Neural-network predictions (not calculations)

## BiCuW2O8 (space group P-1), point defect Mg_Cu, under the most favorable growth conditions for the defect
ML-r2SCAN with HSE06 band edges results
remark: further charges may be stable
formation energy (E_F = E_g/2): 0.99 eV

## InSiTe (space group R-3m), point defect I_Te, under the most favorable growth conditions for the defect
ML-r2SCAN+rVV10 with HSE06 band edges results
remark: further charges may be stable
formation energy (E_F = E_g/2): 0.73 eV